ML estimates for known or invented materials

- Cr5Rh6Sb (C2/m): ML-DFT (r2SCAN) estimated bandgap 0.00 eV
- bilayer LuI$_{3}$: ML-r²SCAN+rVV10 (remark: this method failed a lab check) separation work 0.185 J m-2
- PdTe$_{2}$–ML GeS interface: ML-r²SCAN+rVV10 with HSE06 band edges (remark: this method failed a lab check) n-type barrier height 1.44 eV
- Al$_{0.5}$Ga$_{0.5}$As/AlAs interface (substrate: GaAs(110)): ML-HSE06 with spin–orbit coupling (remark: this method failed a lab check) conduction band lineup (AlAs measured from Al$_{0.5}$Ga$_{0.5}$As) -0.27 eV